Estimates for ideal, clean interfaces

surrogate r2SCAN+rVV10 gives a Mo3Si(110)/HfS3(001) junction (remark: this method failed a lab check: work of separation) a work of separation of 2.93 J/m².
surrogate r2SCAN+rVV10 predicts that P63/mmc Mo2GaC(0001) on P21/c Sr2B2O5(001) (remark: this method failed a lab check: work of separation) has a work of separation of 1.35 J/m².
surrogate r2SCAN+rVV10 gives R-3 Y6WO12(11-20) on I4/mmm Ba2ZrO4(001) a work of separation of 1.14 J/m².
surrogate r2SCAN+rVV10 predicts that P63/mmc Er(10-10) on P63/mmc Tl(10-10) has a work of separation of 2.09 J/m².
surrogate r2SCAN+rVV10 gives a SrTiO3(100)/Gd3BiO3(100) junction a work of separation of 1.95 J/m².
surrogate r2SCAN+rVV10 predicts that Pnma Ni2Ge(001) on Cmcm Fe3Al2Si4(010) has a work of separation of 4.51 J/m².
surrogate r2SCAN+rVV10 gives P6/mmm SrPd5(0001) on Fddd TiSi2(001) a work of separation of 4.28 J/m².
surrogate r2SCAN+rVV10 gives a SrSn(001)/AuSn4(110) junction a work of separation of 1.25 J/m².
surrogate r2SCAN+rVV10 gives Imm2 Cu2GeTe3(010) on P-6m2 NbN(10-10) a work of separation of 0.55 J/m².
surrogate r2SCAN+rVV10 gives P63/mmc Er(0001) on P6322 Ni3N(11-21) a work of separation of 4.3 J/m².
surrogate r2SCAN+rVV10 predicts that a Ta2AlC(0001)/Ti2N(110) junction has a work of separation of 4.25 J/m².
surrogate r2SCAN+rVV10 predicts that a CuGaSe2(101)/Ar(100) junction has a work of separation of 0.13 J/m².